Estimated by a model fitted to DFT

NaInSe$_2$(11$\bar{2}$0)/InP(110) interface by ML-r2SCAN+rVV10 => W$_{sep}$ 1 J/m^2
Co$_2$B(110)/Zr$_3$GeO$_8$(001) interface by ML-r2SCAN+rVV10 (remark: this method failed a lab check: work of separation) => W$_{sep}$ 2.22 J/m^2
TaAs$_2$(20$\bar{1}$)/Pt$_2$Si$_3$(0001) interface by ML-r2SCAN+rVV10 => W$_{sep}$ 1.9 J/m^2
Cu$_3$Al(100)/ZnV$_2$O$_6$(001) interface by ML-r2SCAN+rVV10 (remark: this method failed a lab check: work of separation) => W$_{sep}$ 0.97 J/m^2
Fm-3m Ca(100) on Fm-3m CaTe(100) by ML-r2SCAN+rVV10 (remark: this method failed a lab check: work of separation) => W$_{sep}$ 0.55 J/m^2
Al(100)/CeO$_2$(110) interface by ML-r2SCAN+rVV10 (remark: this method failed a lab check: work of separation) => W$_{sep}$ 1.45 J/m^2
Fm-3m ScN(100) on Fd-3m Si(100) by ML-r2SCAN+rVV10 => W$_{sep}$ 1.24 J/m^2
Pa(101)/TiSe$_2$(0001) interface by ML-r2SCAN+rVV10 => W$_{sep}$ 2.97 J/m^2
LuIr$_2$(111)/CuSe$_2$(101) interface by ML-r2SCAN+rVV10 => W$_{sep}$ 3.36 J/m^2
WTe$_2$(001)/SnF$_3$(111) interface by ML-r2SCAN+rVV10 (remark: this method failed a lab check: work of separation) => W$_{sep}$ 0.16 J/m^2
NbAs(001)/CoGa$_3$(001) interface by ML-r2SCAN+rVV10 => W$_{sep}$ 3.74 J/m^2